AgBe3N8TaTi3(010) slab (space group Pm, monoclinic); ML-DFT-r2SCAN; VBM depth below vacuum 4.83 eV
AgCuS3Zr (space group C2/c, monoclinic); ML-DFT-r2SCAN; effective mass of electrons 0.86 m_0